Estimated by a model fitted to DFT

Calculations on the nearest-neighbour pair of interstitial C and a single Se atom replacing O in ferroelectric orthorhombic HfO2 with ML-HSE06 (remark: shallow levels aren't counted) yield a transition level for +6/+4 relative to the VBM of 1 eV. Calculations on B on Si's site next to interstitial vanadium (V, which isn't a vacancy) in diamond cubic Si in Fd-3m with ML-estimated hybrid DFT (HSE06) yield a binding energy (positive if they attract) (B_Si(-1) + vanadium_i(+1) → B_Si–vanadium_i(0)) of 0.56 eV. Calculations on the Ga_Si-Sr_C pair in beta-SiC with ML-HSE06 yield a binding energy of the neutral pair of 2.02 eV. Calculations on Ca in place of one Hf atom paired with Cd at a Hf site in HfZrO4 in Pc (an ordered alloy) with ML-estimated HSE06 yield a fixed-charge binding energy for Ca_Hf(-2) + Cd_Hf(-2) → Ca_Hf–Cd_Hf(-4) of -0.53 eV. Calculations on Nb interstitial [+5] in HfSiO4 (zircon-type) with ML-predicted r2SCAN yield a migration energy of 1.27 eV. Calculations on S hopping via vacancies in SnO in P4/nmm (tetragonal, on O's site, paired with a vacancy of O, charge 0) with estimated r2SCAN yield an energy barrier for diffusion (excluding formation) of 2.05 eV. With ML-estimated HSE06, we obtain for Na on the Si site beside substitutional As on the Si sublattice in quartz (SiO2) in P3221 (remark: shallow levels aren't counted) a transition level above valence band (-2/-4) of 6.74 eV. Calculations on F on the As sublattice as a nearest neighbour of Sc at a site normally held by Ga in zinc-blende GaAs in F-43m with estimated HSE06 (remark: shallow levels aren't counted) yield a ε(0/-2) above the valence band maximum of 1.25 eV. With ML-predicted HSE06, we obtain for the H_i-Mn_i pair in hexagonal La2O3 an energy gain upon H_i(+1) + Mn_i(+5) → H_i–Mn_i(+6) of -0.39 eV. With estimated HSE06, we obtain for a complex of bromine substituting for nitrogen and substitutional magnesium on the boron sublattice in h-BN in P63/mmc a fixed-charge binding energy (q = -1) of 1.2 eV. With ML-HSE06, we obtain for Ba on Zr's site next to P on Zr's site in monoclinic ZrO2 (remark: shallow levels aren't counted) a transition level below conduction band (+1/-1) of 3.58 eV. Calculations on a nearest-neighbor pair of a Li atom at an interstitial site and a Ga atom occupying a Ge site in zinc-blende SiGe in F-43m (an ordered alloy) with ML-predicted HSE06 yield a binding energy (positive if they attract) (Ga_Ge(-1) + Li_i(+1) → Ga_Ge–Li_i(0)) of 0.47 eV. Calculations on a single Te atom replacing N and C substituting for N side by side in wurtzite GaN in P63mc with estimated HSE06 (remark: shallow levels aren't counted) yield a transition level for +1/0 relative to the VBM of 0.97 eV. Calculations on the Fe interstitial in the +1 charge state in rock-salt MgO with estimated r2SCAN yield a long-range migration barrier of 0.26 eV. Calculations on a complex of Na at an In site and a Zr_In substitution in bixbyite In2O3 in Ia-3 with ML-predicted HSE06 (remark: shallow levels aren't counted) yield a +1/0 ionization level above the VBM of 0.43 eV. With ML-estimated HSE06, we obtain for Fe on Al's site next to Ge on Al's site in alpha-Al2O3 in R-3c a complex binding energy with E_F at mid-gap of 0.44 eV. With ML-predicted HSE06, we obtain for the La_Mo substitutional defect directly beside Na substituting for Mo in bulk 2H-MoS2 (remark: shallow levels aren't counted) a transition level above valence band (-2/-3) of 1.33 eV. With ML-predicted HSE06, we obtain for Ga on Zn's site next to La on Zn's site in crystalline InGaZnO4, with Ga and Zn ordered in rows a defect-pair binding energy for Ga_Zn(+1) + La_Zn(+1) → Ga_Zn–La_Zn(+2) of -0.26 eV. Calculations on Bi occupying one Ge site adjacent to O at an interstitial site in germanium with ML-predicted HSE06 yield a neutral-state association energy of 0.01 eV. Calculations on a V_Zn vacancy beside an Y atom occupying a Zn site in wurtzite ZnO with estimated HSE06 yield a binding energy for all-neutral constituents of 2.74 eV. Calculations on nitrogen on the arsenic site paired with the arsenic vacancy in In0.5Ga0.5As, with In and Ga in alternate (001) planes (the real alloy is mostly random) with ML-HSE06 yield an equilibrium binding energy at the valence band's top of 0.15 eV. Calculations on Cl_N–V_N pair carrying total charge -1 in AlN (wurtzite) with ML-predicted HSE06 yield a rate-limiting migration barrier of 5.08 eV. With ML-HSE06, we obtain for the Mg_Y-Si_Y complex in cubic Y2O3 an energy gain upon Mg_Y(0) + Si_Y(+1) → Mg_Y–Si_Y(+1) of 0.8 eV. Calculations on the -1 state of interstitially diffusing Sb in LiTaO3 in R3c (rhombohedral) with ML-estimated r2SCAN yield an energy barrier for diffusion (excluding formation) of 0.76 eV.